Values estimated by a neural network for known or invented materials (not calculations):

Calculations on F-43m BeS(110) on Immm Na2PtO2(011) with ML-r²SCAN+rVV10 (remark: this method failed a lab check) yield a W_sep of 0.34 J/m^2.
Calculations on R-3m Pt2Te3(0001) on Fd-3m Ge(110) with ML-r²SCAN+rVV10 (remark: this method failed a lab check) yield a W_sep of 0.68 J/m^2.
Calculations on a film of BaF₂(111) (Fm-3m) on TiSi(001) (Pnma) with ML-r²SCAN+rVV10 (remark: this method failed a lab check) yield a W_sep of 0.89 J/m^2.
Calculations on a film of VP(10-10) (P6₃/mmc) on LaAsTe(101) (Pnma) with ML-r²SCAN+rVV10 (remark: this method failed a lab check) yield a W_sep of 0.85 J/m^2.
Calculations on Pnma Cr3C2(101) on P63/mmc V2AlC(0001) with ML-r²SCAN+rVV10 (remark: this method failed a lab check) yield a W_sep of 5.52 J/m^2.
Calculations on Pnma SrCaSn(100) on F-43m CdTe(110) with ML-r²SCAN+rVV10 (remark: this method failed a lab check) yield a W_sep of 1.01 J/m^2.
With ML-r²SCAN+rVV10, we obtain for Fm-3m Pt(100) on R-3c TeO3(12-32) (remark: this method failed a lab check) a W_sep of 2.47 J/m^2.
Calculations on P63/mcm Nb5N6(0001) on I4/mmm MoSi2(110) with ML-r²SCAN+rVV10 (remark: this method failed a lab check) yield a W_sep of 2.39 J/m^2.
With ML-r²SCAN+rVV10, we obtain for a film of FeRh(100) (Pm-3m) on V₃B₂(201) (P4/mbm) (remark: this method failed a lab check) a W_sep of 5.06 J/m^2.
With ML-r²SCAN+rVV10, we obtain for a film of CdS(111)A (F-43m) on Si(100) (Fd-3m) (remark: this method failed a lab check) a W_sep of 1.59 J/m^2.
Calculations on a film of NbIr(110) (P4/mmm) on Pt(111) (Fm-3m) with ML-r²SCAN+rVV10 (remark: this method failed a lab check) yield a W_sep of 5.54 J/m^2.
With ML-r²SCAN+rVV10, we obtain for a film of TiSi₂(001) (Fddd) on ScAl₃(111) (Pm-3m) (remark: this method failed a lab check) a W_sep of 2.88 J/m^2.
Calculations on a film of Zr₅Si₃(10-10) (P6₃/mcm) on NiAl(110) (Pm-3m) with ML-r²SCAN+rVV10 (remark: this method failed a lab check) yield a W_sep of 3.50 J/m^2.
Calculations on a film of Ti₅Te₄(110) (I4/m) on CaMoO₄(001) (I4₁/a) with ML-r²SCAN+rVV10 (remark: this method failed a lab check) yield a W_sep of 0.73 J/m^2.
With ML-r²SCAN+rVV10, we obtain for Fm-3m Pd(111) on P-421m BaS3(001) (remark: this method failed a lab check) a W_sep of 2.12 J/m^2.
Calculations on a film of Mo(100) (Im-3m) on AlP(110) (F-43m) with ML-r²SCAN+rVV10 (remark: this method failed a lab check) yield a W_sep of 3.15 J/m^2.
Calculations on a film of TaTe₄(100) (P4/mcc) on Pt₂Ge₃(100) (Pnma) with ML-r²SCAN+rVV10 (remark: this method failed a lab check) yield a W_sep of 1.09 J/m^2.
With ML-r²SCAN+rVV10, we obtain for a film of VB₂(10-11) (P6/mmm) on CaNb₂O₆(010) (Pbcn) (remark: this method failed a lab check) a W_sep of 1.12 J/m^2.
Calculations on a film of SrBi₂Ta₂O₉(100) (Cmc2₁) on SrH₂(011) (Pnma) with ML-r²SCAN+rVV10 (remark: this method failed a lab check) yield a W_sep of 1.69 J/m^2.
Calculations on a film of Th(111) (Fm-3m) on Li₂ZrF₆(10-10) (P-31m) with ML-r²SCAN+rVV10 (remark: this method failed a lab check) yield a W_sep of 0.49 J/m^2.
Calculations on a film of MgS(100) (Fm-3m) on Mg₂GeO₄(110) (Fd-3m) with ML-r²SCAN+rVV10 (remark: this method failed a lab check) yield a W_sep of 1.21 J/m^2.
With ML-r²SCAN+rVV10, we obtain for a film of CaCl₂(010) (Pnnm) on Rb₂SnCl₆(100) (Fm-3m) (remark: this method failed a lab check) a W_sep of 0.26 J/m^2.
Calculations on Fm-3m Au(111) on Pnma Sb2Se3(100) with ML-r²SCAN+rVV10 (remark: this method failed a lab check) yield a W_sep of 0.61 J/m^2.
Calculations on a film of ZrTe₂(0001) (P-3m1) on TiO₂(101) (I4₁/amd) with ML-r²SCAN+rVV10 (remark: this method failed a lab check) yield a W_sep of 0.27 J/m^2.
With ML-r²SCAN+rVV10, we obtain for a film of VTc(100) (Pm-3m) on Pt(100) (Fm-3m) (remark: this method failed a lab check) a W_sep of 5.79 J/m^2.
With ML-r²SCAN+rVV10, we obtain for Fm-3m ZrN(100) on R-3m CuInO2(11-20) (remark: this method failed a lab check) a W_sep of 2.09 J/m^2.
Calculations on a film of ZnWO₄(010) (P2/c) on Cu₁₅Si₄(100) (I-43d) with ML-r²SCAN+rVV10 (remark: this method failed a lab check) yield a W_sep of 0.99 J/m^2.
Calculations on a film of KZnF₃(100) (Pm-3m) on Ga₂AsP(100) (P-4m2) [zincblende (110)] with ML-r²SCAN+rVV10 (remark: this method failed a lab check) yield a W_sep of 0.73 J/m^2.
With ML-r²SCAN+rVV10, we obtain for a film of YGa₂(11-20) (P6/mmm) on W(100) (Im-3m) (remark: this method failed a lab check) a W_sep of 4.00 J/m^2.
With ML-r²SCAN+rVV10, we obtain for Pnma SrCO3(101) on Immm RbO(011) (remark: this method failed a lab check) a W_sep of 0.45 J/m^2.
Calculations on a film of Al₄C₃(0001) (R-3m) on WSe₂(0001) (P6₃/mmc), lattice match 2 with ML-r²SCAN+rVV10 (remark: this method failed a lab check) yield a W_sep of 0.44 J/m^2.
With ML-r²SCAN+rVV10, we obtain for a film of NiSb(0001) (P6₃/mmc) on K₂PtS₂(011) (Immm) (remark: this method failed a lab check) a W_sep of 1.02 J/m^2.